Approximate values from a learned model (not simulated directly).

cubic ScSe(100)/HfO2(010) (Pbca) interface | ML-r2SCAN+rVV10 (remark: this method failed a lab check) | work of separation: 1.72 J/m²
P-43m Cu3VSe4(110) on P-3m1 SnS2(0001) | ML-r2SCAN+rVV10 (remark: this method failed a lab check) | work of separation: 0.44 J/m²
cubic C(110)/monoclinic Lu2SiO5(10-1) interface | ML-r2SCAN+rVV10 (remark: this method failed a lab check) | work of separation: 1.09 J/m²
cubic BAs(111)B/orthorhombic Nb3B4(001) interface | ML-r2SCAN+rVV10 (remark: this method failed a lab check) | work of separation: 3.88 J/m²
W(100) (Im-3m)/cubic SrN2O6(111) interface | ML-r2SCAN+rVV10 (remark: this method failed a lab check) | work of separation: 4.18 J/m²
orthorhombic Pd3Te2(010)/tetragonal Nb5Si3(100) interface | ML-r2SCAN+rVV10 (remark: this method failed a lab check) | work of separation: 3.42 J/m²
P6/mmm TaB2(10-11) on Fm-3m CaF2(111) | ML-r2SCAN+rVV10 (remark: this method failed a lab check) | work of separation: 0.62 J/m²
hexagonal C(0001)/cubic GaN(110) interface | ML-r2SCAN+rVV10 (remark: this method failed a lab check) | work of separation: 0.37 J/m²